Estimated by a model fitted to DFT

According to estimated HSE06, a B atom occupying a Hf site paired with a Na_Hf substitution in m-HfO2 has a E_B (neutral) of 1.73 eV.
According to ML-estimated HSE06, one Cl atom in place of a host C atom as a nearest neighbour of O at a site normally held by C in 4H-SiC has a complex binding energy, Cl_C(+2) + O_C(+1) → Cl_C–O_C(+3) of 0.76 eV.
According to ML-HSE06, the N_O-K_i complex in α-Al2O3 has a binding energy (positive if they attract) (N_O(-1) + K_i(-1) → N_O–K_i(-2)) of 0.13 eV.
At the ML-estimated HSE level, a pair made of a substitutional germanium dopant and vanadium at an interstitial site in Si (elemental silicon) shows an association energy for (Ge_Si–vanadium_i)^{+1} formed from Ge_Si^{0} + vanadium_i^{+1} (energy released on pairing) of 0.06 eV.
At the ML-predicted HSE06 level, a complex of the Cr_i defect and an extra F atom between lattice sites at nearest-neighbour separation in 2H-MoS2 (space group P63/mmc) shows a binding energy of the complex formed via Cr_i(+1) + F_i(-1) → Cr_i–F_i(0) of 0.58 eV.
According to estimated HSE06, the Na_Ge-F_i complex in hexagonal GeO2 has a binding energy with pair and constituents neutral of 2.04 eV.